According to ML-r2SCAN+rVV10, melt-quenched amorphous Sn₀.₁₅Te₀.₂₂Se₀.₆₃ (remark: a learned potential made the glass) has a formation energy per atom of -0.06 eV/atom.